Machine-learning estimates, not calculations

| Compound | Symmetry | Case | Method | Remark | Result |
|---|---|---|---|---|---|
| monoclinic HfO2 | - | defect pair of nitrogen at the oxygen position and nitrogen at the oxygen position | ML-HSE06 hybrid DFT | - | association energy for N(O)^+2 + N(O)^+2 ⇌ (N(O)-N(O))^+4 (isolated defects minus complex) 2.91 eV |
| cubic Sc2O3 | Ia-3 | W on Sc's site next to interstitial Li | estimated HSE06 hybrid DFT | shallow levels aren't counted | trap level Et − Ev (-1/-2) 5.29 eV |